Neural-network predictions for known or invented materials (not simulated directly).

[ML-r²SCAN] monoclinic La2Bi2C3O12 in C2, #5: single-crystal elastic constant C66 = 30.2 GPa
[ML-r²SCAN] tetragonal Mn3Pd2Au in P4/mmm, #123: volume-normalised absorption cross-section of a small spherical particle in water over 400–700 nm = 15.9 μm²/μm³
[ML-r²SCAN] rhombohedral Ru4CuAgGa2 in R-3m, #166: imaginary part of the interband dielectric function at 1.25 eV = 35.7
[ML-r²SCAN] tetragonal SrAu2GeSi in I4mm, #107: imaginary part of the interband dielectric function at 0.75 eV = 18.0
[ML-r²SCAN] tetragonal Ta4Al5In in P4/mmm, #123: first (lowest) plasmon energy = 18.3 eV
[ML-r²SCAN] tetragonal Mg2Rh3 in P4/mmm, #123: L* value = 84.7
[ML-r2SCAN+rVV10 and r2SCAN] orthorhombic Mg4Te3O in Pmn2_1, #31: binding energy of the hole polaron = 59 meV
[ML-r2SCAN+rVV10] triclinic BaSr4Co2SnSe8 in P-1, #2: Young's modulus (Y) = 60 GPa
[ML-r²SCAN] rhombohedral aluminum metaborate (AlB3O6) in R3, #146: predicted band gap volume deformation potential = -4.95 eV
[ML-r²SCAN] tetragonal La7MgNi2 in P4/mbm, #127: R at λ = 550 nm = 63.9 %
[ML-r²SCAN] tetragonal Ac2AuGa4Ge3 in P-4m2, #115: imaginary part of the interband dielectric function at 1.25 eV = 37.7
[ML-r2SCAN+rVV10 and r2SCAN] Cd3BeSe4 in P-43m: maximum e_31,f of a clamped film = 0.157 C m⁻²
[ML-r²SCAN] Sr2YPaO6 in R-3: compressional wave velocity = 5.60 km/s
[ML-r²SCAN] orthorhombic Ca2Ta8GaCu3Hg2O10 in Ima2, #46: ħω_p,min = 0.46 eV
[ML-r²SCAN] Ca10Ge2WN11 in P-1: energy separation between the two highest valence bands = 1.323 eV
[ML-r²SCAN] Ca2TiAl4Ge4 in Immm: R at λ = 633 nm = 50.7 %